The numbers that follow are not calculations or measurements: all are machine-learned estimates of what the specified method would give. Some random noise has been added.

The table lists the ML-r2SCAN relaxed work of separation (cost per unit area of detaching the film, with the impurity on the more favourable face) for the NiAl(110)/K-ended cubic perovskite-type KMgF3(001) boundary decorated with S at 5.3 atoms per nm² (remark: not checked against measurements) as 0.1 J/m².
The value we adopt for the ML-r2SCAN+rVV10 interfacial work of separation of the Ru(0001)/Pd-ended PdCoO2(0001) (delafossite structure) boundary decorated with a sheet density of 4.2e14 F atoms per cm² (remark: this method has passed no lab check, and failed one on pairs that react) is 3.20 J/m2.
For the In(101)/HfN(001) (rock salt structure) interface after the addition of 12.5 B atoms per square nanometre (remark: this method has passed no lab check, and failed one on pairs that react), we find the ML-r2SCAN+rVV10 separation energy per unit area (after relaxation, impurity kept on the side that minimizes the energy) to be about 2.09 J/m².
In the case of the interface between Pt(111) and Ga-ended Ti2GaC(0001) (211 MAX structure) containing 8.8 atoms/nm² of O (remark: this method has passed no lab check, and failed one on pairs that react), the relaxed separation work from ML-r2SCAN+rVV10 is 3.08 J/m².
The entry for Nb(110) on N-ended ε-Fe2N-type Ta2N(-12-11) with Ti at a dose of 7.8e14 cm^-2 between them (remark: this method has passed no lab check, and failed one on pairs that react) records the ML-r2SCAN+rVV10 work of separation (relaxed separated slabs minus the joined interface, per unit area, with the impurity on its preferred side) as 3.7 J/m2.
Q: What is the ML-r2SCAN work of separation (relaxed, with the impurity staying on whichever surface gives the lower energy) for Pt(111) on SnO2(101) (rutile structure) with an amount of O equivalent to 2/3 ML where the two meet (remark: not checked against measurements)? A: 0.9 J/m2.
The short answer is that the ML-r2SCAN+rVV10 relaxed separation work for Mo(110) on Y2Si2O7(110) (thortveitite structure) with 8.8 atoms of N per square nanometre between them (remark: this method failed a lab check: a work of adhesion's change between two substrates) is about 0.8 J/m2.
As for the NiAl(110)-on-Mo2C(111) (ζ-Fe2N structure) interface carrying 6.1 atoms of Si per square nanometre (remark: not checked against measurements), the relaxed work of separation (cost per unit area of detaching the film, with the impurity on the more favourable face) with ML-r2SCAN comes out at 2.1 J/m2.
The ML-r2SCAN prediction for the relaxed work of separation (cost per unit area of detaching the film, with the impurity on the more favourable face) of Pt(111) on O-ended delafossite-type PtCoO2(0001) with 8.3 atoms/nm² of P between them (remark: not checked against measurements) is about 0.9 J/m2.
The value we adopt for the ML-r2SCAN film-substrate work of separation (including relaxation, with the impurity remaining on the surface where it is more stable) of Ca(111) deposited over 11.6 atoms/nm² of B on C-ended tungsten carbide-type WC(0001) (remark: not checked against measurements) is 1.8 J/m².
In the ML-r2SCAN description of the interface between AgMg(110) and MoB(112) (α-MoB structure) containing an amount of Cl equivalent to 0.20 ML (remark: not checked against measurements), the work of separation after relaxation is about 1.2 J/m².
Here the work of separation for the K(110)/rock salt-type TaN(110) interface after the addition of 9.0e14 atoms/cm² of O (remark: this method has passed no lab check, and failed one on pairs that react) is given by ML-r2SCAN+rVV10 as 1.78 J/m2.
Entry for Ta-ended Ta2B(001) (CuAl2 structure) coated with Nb(110), with Cr at a coverage of 0.89 ML at the boundary (remark: not checked against measurements): ML-r2SCAN separation energy per unit area (after relaxation, impurity kept on the side that minimizes the energy) = 4.2 J/m2.
The ML-r2SCAN prediction for the film-substrate work of separation (including relaxation, with the impurity remaining on the surface where it is more stable) of the Be(0001)-on-Mo-ended MoB2(0001) (rhombohedral MoB2 structure) interface carrying an amount of B equivalent to 0.43 ML (remark: not checked against measurements) is 3.80 J/m2.
